Provenance: each value below was estimated by a machine-learned model emulating the named method, and none was calculated or measured. Some random noise has been added.

In ML-predicted r²SCAN, the segregation energy (best interface site versus semiconductor bulk, negative values favour pile-up) associated with the CaGe2/Si(111) interface with interstitial Mn (remark: an idealized interface) is -0.36 eV.
The table lists the ML-predicted r²SCAN segregation energy (energy change on moving the dopant from inside the semiconductor to its most stable interface site) for the Mo interstitial in the interfacial region of Rh/Si(001) (remark: an idealized interface) as about -2.3 eV.
Question: For an interface between V (bcc) and Si(110) containing one H atom in an interstitial position (remark: an idealized interface), what is the segregation energy (dopant energy at the best interface site minus that inside the semiconductor) in ML-predicted r²SCAN? Answer: -1.1 eV.
Based on ML-predicted r²SCAN, the segregation energy per dopant atom for a single C interstitial at the interface that Si(001) forms with Sc0.8Y0.2O1.5 (remark: an idealized interface; a learned potential made the glass) is estimated at -1.5 eV.
